Estimated by a model fitted to DFT

{"compound": "PdSi(011) (Pnma) on a Ti₂InN(0001) (P6₃/mmc) substrate", "method": "surrogate r2SCAN+rVV10", "W_sep [J m-2]": 3.9}